Properties predicted by machine learning (not first-principles results):

Q: What does ML-DFT (r2SCAN) give for hexagonal Ta$_5$N$_6$ in P6$_3$/mcm, #193?
A: The phonon free energy F$_{ph}$(200 K) is 58 meV atom⁻¹.

Task: estimate the ML-DFT (r2SCAN) result for orthorhombic GaIn$_4$YN$_6$ in Pmc2$_1$, #26.
Answer: phonon free energy F$_{ph}$(200 K) 50 meV atom⁻¹

Q: What does ML-r2SCAN+U give for orthorhombic chromium(III) arsenate (CrAsO$_4$) in Cmmm, #65?
A: The phonon free energy F$_{ph}$(200 K) is 79 meV atom⁻¹.

Task: estimate the ML-r2SCAN+U result for triclinic B$_3$P$_3$Se$_8$O$_4$ in P$\bar{1}$, #2.
Answer: phonon free energy F$_{ph}$(200 K) 50 meV atom⁻¹

Q: What does ML-DFT (r2SCAN) give for KCu2SiSe4 in I-42m?
A: The phonon free energy F$_{ph}$(200 K) is 0 meV atom⁻¹.

Q: What does ML-DFT (r2SCAN) give for tetragonal scandium disilicate (Sc$_2$Si$_2$O$_7$) in P4$_1$2$_1$2, #92?
A: The phonon free energy F$_{ph}$(200 K) is 83 meV atom⁻¹.

Q: What does ML-DFT (r2SCAN) give for orthorhombic HfK$_3$NO$_6$ in Pnma, #62?
A: The phonon free energy F$_{ph}$(200 K) is 52 meV atom⁻¹.

Q: What does ML-DFT (r2SCAN) give for orthorhombic TiCa$_4$N$_4$ in Cmcm, #63?
A: The phonon free energy F$_{ph}$(200 K) is 50 meV atom⁻¹.

Q: What does ML-DFT (r2SCAN) give for rhombohedral Sn$_4$Am$_3$BiO$_{14}$ in R$\bar{3}$m, #166?
A: The phonon free energy F$_{ph}$(200 K) is 44 meV atom⁻¹.

Task: estimate the ML-DFT (r2SCAN) result for orthorhombic Zn$_2$SO$_3$F$_2$ in Pnma, #62.
Answer: phonon free energy F$_{ph}$(200 K) 54 meV atom⁻¹

Task: estimate the ML-r2SCAN+U result for cubic Hf$_2$FeO$_5$ in F$\bar{4}$3m, #216.
Answer: phonon free energy F$_{ph}$(200 K) 50 meV atom⁻¹

Task: estimate the ML-DFT (r2SCAN) result for rhombohedral InAl$_4$YGd$_3$La$_3$ in R$\bar{3}$, #148.
Answer: phonon free energy F$_{ph}$(200 K) -10 meV atom⁻¹

Task: estimate the ML-r2SCAN+U result for orthorhombic PbTcReTlCa$_4$O$_{12}$ in P2$_1$2$_1$2$_1$, #19.
Answer: phonon free energy F$_{ph}$(200 K) 43 meV atom⁻¹

Task: estimate the ML-r2SCAN+rVV10 result for Ba2ZrVS6 in Fm-3m.
Answer: phonon free energy F$_{ph}$(200 K) 8 meV atom⁻¹

Task: estimate the ML-DFT (r2SCAN) result for rhombohedral Ti$_4$Al$_3$ScO$_{12}$ in R3, #146.
Answer: phonon free energy F$_{ph}$(200 K) 71 meV atom⁻¹

Task: estimate the ML-r2SCAN+rVV10 result for SrBeZnBi2 in Cmc21.
Answer: phonon free energy F$_{ph}$(200 K) -8 meV atom⁻¹

Task: estimate the ML-DFT (r2SCAN) result for orthorhombic AlAgY in Pnma, #62.
Answer: phonon free energy F$_{ph}$(200 K) 2 meV atom⁻¹

Task: estimate the ML-DFT (r2SCAN) result for orthorhombic MgH$_2$F$_4$ in Fddd, #70.
Answer: phonon free energy F$_{ph}$(200 K) 105 meV atom⁻¹

Q: What does ML-r2SCAN+rVV10 give for rhombohedral NdKSe$_2$ in R$\bar{3}$m, #166?
A: The phonon free energy F$_{ph}$(200 K) is -9 meV atom⁻¹.

Q: What does ML-DFT (r2SCAN) give for GeBi2As2CO10 in Cm?
A: The phonon free energy F$_{ph}$(200 K) is 62 meV atom⁻¹.

Task: estimate the ML-r2SCAN+U result for orthorhombic FeNa$_2$F$_5$ in Immm, #71.
Answer: phonon free energy F$_{ph}$(200 K) 32 meV atom⁻¹

Q: What does ML-DFT (r2SCAN) give for monoclinic Bi$_2$SrSi$_2$O$_8$ in C2/c, #15?
A: The phonon free energy F$_{ph}$(200 K) is 58 meV atom⁻¹.

Q: What does ML-DFT (r2SCAN) give for orthorhombic Ca$_3$GeO$_6$ in Cmc2$_1$, #36?
A: The phonon free energy F$_{ph}$(200 K) is 55 meV atom⁻¹.

Q: What does ML-r2SCAN+U+rVV10 give for Cs3V2Cl9 in P63/mmc?
A: The phonon free energy F$_{ph}$(200 K) is -3 meV atom⁻¹.

Task: estimate the ML-DFT (r2SCAN) result for orthorhombic AlLa$_3$S$_6$ in Cmc2$_1$, #36.
Answer: phonon free energy F$_{ph}$(200 K) 16 meV atom⁻¹

Q: What does ML-DFT (r2SCAN) give for orthorhombic TcKSe$_2$S$_2$ in Pnma, #62?
A: The phonon free energy F$_{ph}$(200 K) is 3 meV atom⁻¹.

Task: estimate the ML-DFT (r2SCAN) result for Mg2ZnN2 in I4/mmm.
Answer: phonon free energy F$_{ph}$(200 K) 57 meV atom⁻¹

Q: What does ML-DFT (r2SCAN) give for monoclinic Pt$_2$MgSrO$_6$ in C2/c, #15?
A: The phonon free energy F$_{ph}$(200 K) is 59 meV atom⁻¹.

Task: estimate the ML-DFT (r2SCAN) result for monoclinic ScAsP$_4$ in P2$_1$/m, #11.
Answer: phonon free energy F$_{ph}$(200 K) 35 meV atom⁻¹

Q: What does ML-DFT (r2SCAN) give for triclinic WNH$_3$O$_3$ in P1, #1?
A: The phonon free energy F$_{ph}$(200 K) is 164 meV atom⁻¹.

Q: What does ML-DFT (r2SCAN) give for monoclinic Rb$_3$P$_{12}$PbC$_3$O$_7$ in C2/m, #12?
A: The phonon free energy F$_{ph}$(200 K) is 57 meV atom⁻¹.

Task: estimate the ML-r2SCAN+rVV10 result for monoclinic Co$_7$CaO$_{32}$F$_{16}$ in C2, #5.
Answer: phonon free energy F$_{ph}$(200 K) 60 meV atom⁻¹